# Values estimated by a neural network for known or invented materials (not first-principles results)

Compound; Symmetry; Functional; Result
ScIn2PuO8; Cmmm; ML-r2SCAN; effective mass (holes) 2.06 mₑ
RbAmO₃; Pm3̄m; ML-HSE06; predicted electronic band gap 2.09 eV